Surrogate-model predictions

crystal  symmetry  system  method  result
GaAs  F-43m  diffusing Hf interstitials in charge state +2, zinc-blende  surrogate r2SCAN  migration barrier 1.84 eV
GaSb  -  +1 state of the interstitial Br atom, zinc-blende  ML-HSE06  migration energy 1.16 eV
bixbyite Y2O3  Ia-3, No. 206  migration of the vanadium interstitial, charge state +5  surrogate r²SCAN  migration barrier 1.84 eV
rock-salt MgO  -  Cd interstitial with charge +2  ML-predicted r2SCAN  rate-limiting migration barrier 1 eV